However they are worded, all statements below give machine-learned estimates of the named method's results, not calculations or measurements. Some random noise has been added.

In the case of a pair of adjacent defects in SiGe, ordered as zinc blende (the real alloy is random) comprising the Na interstitial and Ta occupying one Si site (remark: all defects neutral), the pairwise binding energy from ML-estimated HSE06 is about 0.5 eV.
Turning to Cd(0001) bonded to HfO2(001) (baddeleyite structure) with F at a dose of 1.1e15 cm^-2 in between (remark: not checked against measurements), the ML-estimated r2SCAN relaxed interfacial work of separation amounts to about 1.40 J/m².
For reference, the ML-estimated HSE06 pair stabilization energy (energy saved by combining two neutral defects into a neutral complex) for the S vacancy paired with a single Hf atom replacing Mo at nearest-neighbour distance in MoS2 (P63/mmc) is about 1.4 eV.
As for a cluster of four P substituted next to a vacancy in Si (Fd-3m) after capturing one Mo atom in an interstitial position, the capture energy (drop in energy on adding one neutral interstitial to the neutral cluster) with ML-estimated HSE06 comes out at about 2.1 eV.
The ML-estimated HSE06 functional places the defect-pair binding energy for substitutional P on the Si site and an extra Pt atom between lattice sites side by side in α-quartz SiO2 (remark: all defects neutral) at 2.55 eV.
When VSi2(11-21) (C40 structure) covered first with an amount of B equivalent to 1/2 ML and then with NiAl(110) (remark: this method has passed no lab check, and failed one on pairs that react) is treated with ML-estimated r2SCAN+rVV10, the interfacial work of separation is 2.8 J/m².
The binding energy (drop in energy from two distant neutral defects to one neutral pair) for the nearest-neighbour configuration of Cr at an interstitial site and one Hf atom in an interstitial position in monoclinic ZrO2, according to ML-estimated HSE06, is about -0.2 eV.
We consider hexagonal La2O3 containing a single W interstitial and Mo at a site normally held by La as nearest neighbours, for which the ML-estimated HSE06 complex binding energy (sum of the two neutral formation energies minus that of the neutral pair) is 3.8 eV.
